Estimates, from a fitted model

# ML-estimated highest phonon frequency [cm⁻¹]; ML-estimated formation enthalpy [eV atom⁻¹]; ML-estimated melting temperature [kelvins]
ZnAsPdSe2O8 is 880, -1.1, 913
RbNa3PbO4 is 580, -1.5, 1040
Cd2SnS4 is 350, -0.66, 1187
FeCrMoO7 is 1000, -1.8, 1184
AsCCl is 1400, 0.28, 384
Ba6Ir2ON6 is 840, -0.9, 1367
Ce3Ga2I2 is 200, -1.1, 1338
SnCl4 is 400, -1.1, 290
NdAu2Ga2 is 200, -0.67, 1359
TaCdS is 330, -0.63, 1543
Cs2IrBr6 [Fm-3m] is 230, -1.2, 777
Cs2OCr(CN)6 is 2400, -0.24, 729
ReEuO3 [R-3] is 580, -2.4, 2032
AsCuC2 is 1400, 0.53, 913
Li2Te2S5 [Pccn] is 410, -0.49, 672
PbHfO4 is 710, -2.4, 1878